Predictions of a model fitted to DFT for known or invented materials (not first-principles results).

ML-r2SCAN meta-GGA gives hexagonal yttrium palladium zinc silicide (Y₃PdZn₃Si₂) (P6̄2m) an unscreened plasma frequency of 2.83 eV.
ML-r2SCAN meta-GGA predicts that Hf on GaN(0001) has an interface energy per unit area of -3.62 J m-2.
ML-r2SCAN meta-GGA predicts that orthorhombic calcium osmium selenide (Ca₁₅OsSe₁₆) (Cmcm) has a G-modulus of 33.6 GPa.
ML-r2SCAN meta-GGA predicts that the TiAl/Ge(111) interface has an interface energy per unit area of 0.33 J m-2.